Approximate values from a learned model for known or invented materials

When monoclinic Ni3Sn4(100) on top of hexagonal InN(10-10) is calculated with ML-r²SCAN+rVV10 (remark: this method failed a lab check), the work of separation is 2.3 J/m².
We ran ML-r²SCAN+rVV10 with HSE06 band edges on orthorhombic CaCl2(010) on tetragonal CuInS2(101) and found that its valence offset (film less substrate) is -2.8 eV.